# Surrogate-model predictions for possibly hypothetical materials (not simulated directly)

With an ML model of the study of a defect (r²SCAN+rVV10, against HSE06's band edges), we obtain for Al on Sn's site in Zn3Ag6Sn3W10Se14S18 (space group P21) (remark: further charges may be stable) a mid-gap defect formation energy in the most favourable chemical-potential limit of 1.01 eV. Calculations on interstitial O in In3Al5O12 (space group Ia-3d) (in the growth that favours it most) with ML-r²SCAN with HSE06 band edges (remark: further charges may be stable) yield a defect formation enthalpy with the Fermi energy at midgap of 3.34 eV. Calculations on a rhodium atom occupying a germanium lattice site (Rh_Ge) in Be4GeSb3P5 (space group Cc) with an ML model of the study of a defect (r²SCAN, against HSE06's band edges) (remark: further charges may be stable) yield a mid-gap defect formation energy in the most favourable chemical-potential limit of 2.05 eV. With ML-r²SCAN+rVV10 with HSE06 band edges, we obtain for a selenium-on-cesium antisite (Se_Cs) in Cs3BiSe4 (space group P2_12_12_1) (in the growth that favours it most) (remark: further charges may be stable) a defect formation enthalpy with the Fermi energy at midgap of 1.08 eV. Calculations on a germanium atom occupying a tellurium lattice site (Ge_Te) in La2TeO6 (space group P321) (in the growth that favours it most) with ML-r²SCAN with HSE06 band edges (remark: further charges may be stable) yield a defect formation enthalpy with the Fermi energy at midgap of 1.83 eV. With ML-r²SCAN with HSE06 band edges, we obtain for an oxygen vacancy defect (Vac_O) in Ac2MgGeO6 (space group R-3) (in the growth that favours it most) (remark: further charges may be stable) a defect formation enthalpy with the Fermi energy at midgap of 1.65 eV. Calculations on an yttrium atom occupying a strontium lattice site (Y_Sr) in Li4SrP2 (space group R-3m) (in the growth that favours it most) with ML-r²SCAN with HSE06 band edges (remark: further charges may be stable) yield a defect formation enthalpy with the Fermi energy at midgap of -0.16 eV. With ML-r²SCAN with HSE06 band edges, we obtain for V on Ti's site in AgTiVO5 (space group P212121) (in the growth that favours it most) (remark: further charges may be stable) a defect formation enthalpy with the Fermi energy at midgap of 0.14 eV. Calculations on interstitial hydrogen (H_i) in TbCuS2 (space group P2_1/c) with an ML model of the study of a defect (r²SCAN+rVV10, against HSE06's band edges) (remark: further charges may be stable) yield a mid-gap defect formation energy in the most favourable chemical-potential limit of 1.81 eV. Calculations on a copper atom occupying a magnesium lattice site (Cu_Mg) in cubic Mg3P2 (in the growth that favours it most) with ML-r²SCAN with HSE06 band edges (remark: further charges may be stable) yield a defect formation enthalpy with the Fermi energy at midgap of 1.28 eV. With an ML model of the study of a defect (r²SCAN+rVV10, against HSE06's band edges, with one trapped carrier's self-interaction removed), we obtain for an oxygen atom occupying a chlorine lattice site (O_Cl) in CaHfI3Cl3 (space group R3) (remark: further charges may be stable) a mid-gap defect formation energy in the most favourable chemical-potential limit of 1.14 eV. Calculations on interstitial sodium (Na_i) in CaWON2 (space group P2_1) with an ML model of the study of a defect (r²SCAN, against HSE06's band edges) (remark: further charges may be stable) yield a mid-gap defect formation energy in the most favourable chemical-potential limit of 2.13 eV. With ML-r²SCAN+rVV10 with HSE06 band edges, we obtain for Li vacancy in Li5Cd4Al2VS12 (space group Pm) (in the growth that favours it most) (remark: further charges may be stable) a defect formation enthalpy with the Fermi energy at midgap of 0.85 eV. With ML-r²SCAN+rVV10 with HSE06 band edges, we obtain for an oxygen atom occupying a tellurium lattice site (O_Te) in BaPdTe (space group I4_1md) (in the growth that favours it most) (remark: further charges may be stable) a defect formation enthalpy with the Fermi energy at midgap of 2.57 eV. With an ML model of the study of a defect (r²SCAN, against HSE06's band edges, with one trapped carrier's self-interaction removed), we obtain for a magnesium atom occupying a scandium lattice site (Mg_Sc) in ScIrO3 (space group R-3) (remark: further charges may be stable) a mid-gap defect formation energy in the most favourable chemical-potential limit of -1.02 eV. With ML-r²SCAN with HSE06 band edges, we obtain for a zirconium atom occupying an yttrium lattice site (Zr_Y) in Y2Si2O7 (space group P2_1/m) (in the growth that favours it most) (remark: further charges may be stable) a defect formation enthalpy with the Fermi energy at midgap of -0.28 eV.